Surrogate-model predictions

estimated HSE06 predicts that Co interstitial in charge state +1 in SiC (3C) has a migration energy of 2.58 eV. estimated r2SCAN predicts that S_int in the 0 charge state in monoclinic HfO2 has a rate-limiting migration barrier of 1.78 eV. estimated HSE06 gives a complex of a Zr_Ga substitution and interstitial C in hexagonal GaN a binding energy (Fermi level at the conduction band's bottom) of 1.26 eV.